Estimates, from a fitted model

# ML-estimated band gap [eV]; ML-estimated formation enthalpy [eV/atom]; ML-estimated volume modulus [GPa]; ML-estimated Debye characteristic temperature [kelvins]; ML-estimated α_L [10⁻⁶/K]
LiEu₄C₃Cl₃O₆, 2.23, -2.38, 48.5, 274, 18
In₂Se₀.₁Te₂.₉, 1.03, -0.45, 24.7, 156, 11
RbCdAsSe₃ (space group C2/c), 1.94, -0.68, 18.9, 153, 23
K₃PS₃Se, 3.12, -1.17, 18.1, 201, 34
N₀.₁B₁.₉Pb₄O₇, 3.03, -1.74, 41.3, 213, 19
CdS₀.₁₇O₀.₈₃, 1.95, -1.25, 119, 293, 13
Ho2O11Se4, 4.52, -1.88, 39.1, 264, 18
ordered Zn₀.₅Hg₁.₅SF₂, 2.63, -1.39, 49.1, 186, 22
HgCdSe0.6S1.4, 1.23, -0.49, 56, 174, 3.2
Al₀.₄₃Ga₀.₅₇N, 4.36, -1.13, 204, 720, 3.9
TbAgS2, 2.24, -1.53, 64, 235, 12
Zn₄InCuSe₆, 1.66, -0.73, 58, 251, 9
Cs₄Ge₃B₆O₁₇, 5.51, -2.42, 54, 367, 14
LiGaCl4, 6.05, -1.65, 13.7, 198, 26
Rb₂ZnGeS₁.₃Se₂.₇, 2.59, -1.02, 21.9, 185, 27
FeAs₂Te, 0.38, -0.21, 67, 280, 12
LiCo₂Rh₃O₈, 1.41, -1.24, 170, 418, 11
Ba0.7Sr0.3Li2GeS4, 3.55, -1.46, 43.1, 302, 16
Tm0.98Er0.02V2BiO8, 2.63, -2.55, 116, 352, 6.3
RbNa₂Ca₆Mg₃Sb₇, 1.05, -0.89, 32.7, 237, 18
Cs₂ZnSn₃Te₈, 1.16, -0.54, 15.4, 129, 21
NaAgSe (space group P4/nmm), 1.21, -0.68, 40.3, 217, 27
AsOsSe, 0.99, -0.36, 154, 392, 7.5
SrCdGeSe₄, 2.45, -1.02, 35.2, 203, 13
CaAuF6, 3.39, -2.21, 18.4, 209, 24
Cs₀.₈₅Rb₀.₁₅ZnSb, 1.03, -0.45, 25.1, 179, 25
HO₇RbSi₃, 7.32, -2.78, 45.0, 438, 16
AlH₂NO₅, 5.10, -1.40, 37.3, 498, 20
Cs2KInCl6, 4.83, -2.01, 18.3, 172, 33
PbCo2SO6, 3.23, -1.45, 64, 325, 13
NaInS₁.₇Se₀.₃ (space group R3̄m), 2.81, -1.07, 48.1, 285, 20
Ag2SnSeS2, 1.34, -0.31, 45.3, 172, 7.2